Estimated by a model fitted to DFT

| formula | space group | case | theory | remark | result |
|---|---|---|---|---|---|
| wurtzite AlN | P63mc | As_N-Fe_Al complex | surrogate HSE06 | - | energy lowering upon pairing, As_N(+2) + Fe_Al(+1) → As_N–Fe_Al(+3) 1.21 eV |
| wurtzite ZnO | - | single Li interstitial next to C at a site normally held by Zn | ML-HSE06 | shallow levels aren't counted | +3/+1 charge-state transition energy above the VBM 1.7 eV |
| wurtzite GaN | - | Ge substituting for Ga paired with a Ga_i interstitial | estimated HSE06 | - | reaction energy gain for Ge_Ga(+1) + Ga_i(+1) + 2 e⁻ → Ge_Ga–Ga_i(0) 0.37 eV |
| 3C-SiC | - | nearest-neighbor pair of interstitial Ni and an As_Si substitution | ML-predicted HSE06 | shallow levels aren't counted | location of ε(+2/+1) above the valence band edge 0.33 eV |
| α-quartz SiO2 | - | Mg substituting for Si next to Y on the Si sublattice | surrogate HSE06 | shallow levels aren't counted | distance of the +1/0 level below the conduction band 6.84 eV |
| polar orthorhombic HfO2 | Pca21 | nearest-neighbor pair of a nickel atom occupying a hafnium site and calcium replacing a hafnium atom | estimated HSE06 | - | fixed-charge binding energy (q = -2) 0.49 eV |
| θ-Al2O3 | - | Y atom occupying an Al site beside substitutional Sr on the Al sublattice | surrogate HSE06 | shallow levels aren't counted | energy of the +1/0 transition above the valence band top 0.75 eV |
| bixbyite In2O3 | - | yttrium substituting for indium beside a Mg_In substitution | surrogate HSE06 | shallow levels aren't counted | E(0/-1) − E_VBM 0.83 eV |
| 2H-MoS2 | P63/mmc | B substituting for Mo with a vacancy left by a missing Mo atom as its nearest neighbour | ML-predicted HSE06 | shallow levels aren't counted | transition level below conduction band (-1/-2) 0.74 eV |
| LaAlO3 | R-3c | 0 state of Ge atom at an interstitial site, rhombohedral | ML-HSE06 | - | energy barrier for diffusion (excluding formation) 1.12 eV |
| monoclinic ZrO2 | - | Ge at a Zr site paired with substitutional Na on the Zr sublattice | ML-predicted HSE06 | shallow levels aren't counted | E_C − ε(0/-1) 4.49 eV |
| β-Si3N4 | - | nearest-neighbour configuration of C on the N sublattice and the C_Si substitutional defect | ML-HSE06 | - | binding energy for C_N(-1) + C_Si(-2) → C_N–C_Si(-3) 0.03 eV |
| CaF2 | Fm-3m | Si on Ca's site next to interstitial Li | ML-HSE06 | shallow levels aren't counted | -1/-3 level, VBM-referenced 8.97 eV |
| tetragonal rutile SnO2 | - | P_O-H_i pair | ML-HSE06 | - | binding energy (positive if they attract) (P_O(+5) + H_i(+1) → P_O–H_i(+6)) -1.38 eV |
| HfZrO4 | Pc | complex of Al on the Zr site and a S_O substitution, an ordered alloy | estimated HSE06 | - | binding energy of the neutral pair 1.93 eV |
| tetragonal SrTiO3 | I4/mcm | nearest-neighbour pair of Mo occupying one Ti site and an interstitial Li atom | ML-estimated HSE06 | - | binding energy (positive if they attract) (Mo_Ti(+1) + Li_i(+1) → Mo_Ti–Li_i(+2)) -0.11 eV |